Estimated by a model fitted to DFT

At the ML-predicted r2SCAN+rVV10 level, TiSe (10-10) (P6_3/mmc) on top of Pr2O2Te (101) (I4/mmm) (remark: this method failed a lab check: work of separation) shows a work of separation of 0.46 J/m².
At the ML-predicted r2SCAN+rVV10 level, TaGe2 (0001) (P6_222) on top of TiRu (110) (Pm-3m) shows a work of separation of 4.11 J/m².
According to ML-predicted r2SCAN+rVV10, Ir (111) (Fm-3m) on top of Ta2Si (112) (I4/mcm) has a work of separation of 5.38 J/m².
According to ML-predicted r2SCAN+rVV10, NdPt2 (100) (Fd-3m) on top of Pt2Si (112) (I4/mmm) has a work of separation of 3.17 J/m².
According to ML-predicted r2SCAN+rVV10, NdS (100) (Fm-3m) on top of Zr2InN (0001) (P6_3/mmc) has a work of separation of 1.94 J/m².
At the ML-predicted r2SCAN+rVV10 level, IrSi (101) (Pnma) on top of BaAl2Te4 (100) (P4/nbm) (remark: this method failed a lab check: work of separation) shows a work of separation of 0.69 J/m².
At the ML-predicted r2SCAN+rVV10 level, Pb (100) (Fm-3m) on top of LiF (100) (Fm-3m) (remark: this method failed a lab check: work of separation) shows a work of separation of 0.24 J/m².
At the ML-predicted r2SCAN+rVV10 level, TiTe2 (0001) (P-3m1) on top of CoGa (110) (Pm-3m) shows a work of separation of 0.85 J/m².
At the ML-predicted r2SCAN+rVV10 level, Pd2Si (0001) (P-62m) on top of NiF2 (110) (P4_2/mnm) (remark: this method failed a lab check: work of separation) shows a work of separation of 0.89 J/m².
According to ML-predicted r2SCAN+rVV10, Zn(0001) on OsB2(210) (ruthenium diboride structure) (remark: this method has passed no lab check, and failed one on pairs that react) has a work of separation of 2.1 J/m².
At the ML-predicted r2SCAN+rVV10 level, GeO2 (10-10) (P3_121) on top of KBrO3 (11-20) (R3m) shows a work of separation of 1.11 J/m².
According to ML-predicted r2SCAN+rVV10, HfB12 (111) (Fm-3m) on top of WN (0001) (P-6m2) has a work of separation of 6.99 J/m².
At the ML-predicted r2SCAN+rVV10 level, Ag3Sn (001) (Pmmn) on top of SrGa4 (112) (I4/mmm) shows a work of separation of 1.3 J/m².
According to ML-predicted r2SCAN+rVV10, Al (111) (Fm-3m) on top of Zr5Ge3 (10-10) (P6_3/mcm) has a work of separation of 3.19 J/m².
According to ML-predicted r2SCAN+rVV10, Ni3Sn4 (20-1) (C2/m) on top of Zn2V2O7 (110) (C2/m) (remark: this method failed a lab check: work of separation) has a work of separation of 0.79 J/m².
According to ML-predicted r2SCAN+rVV10, Rh (110) (Fm-3m) on top of BaMoO4 (101) (I4_1/a) (remark: this method failed a lab check: work of separation) has a work of separation of 0.89 J/m².
According to ML-predicted r2SCAN+rVV10, ZnO (0001)A (P6_3mc) on top of AlInN2 (010) (Pmc2_1) [wurtzite (10-10)] has a work of separation of 2.48 J/m².
At the ML-predicted r2SCAN+rVV10 level, Li(110) on TaN-ended TaN(11−21) (ε-TaN structure) (remark: this method has passed no lab check, and failed one on pairs that react) shows a work of separation of 2.18 J/m².
At the ML-predicted r2SCAN+rVV10 level, Co (110) (Fm-3m) on top of MgF2 (110) (P4_2/mnm) (remark: this method failed a lab check: work of separation) shows a work of separation of 0.65 J/m².
According to ML-predicted r2SCAN+rVV10, P63/mmc Mo2GaC(0001) on Pm-3m FeRh(100) has a work of separation of 4.85 J/m².
According to ML-predicted r2SCAN+rVV10, TiAl (110) (P4/mmm) on top of YCo5 (0001) (P6/mmm) has a work of separation of 4.08 J/m².
According to ML-predicted r2SCAN+rVV10, V (111) (Im-3m) on top of Ti2InN (0001) (P6_3/mmc) has a work of separation of 4.3 J/m².
According to ML-predicted r2SCAN+rVV10, ScAl3 (110) (Pm-3m) on top of TlI (111) (Cmcm) (remark: this method failed a lab check: work of separation) has a work of separation of 0.95 J/m².
According to ML-predicted r2SCAN+rVV10, GaF3 (01-12) (R-3c) on top of KH (100) (Fm-3m) has a work of separation of 0.52 J/m².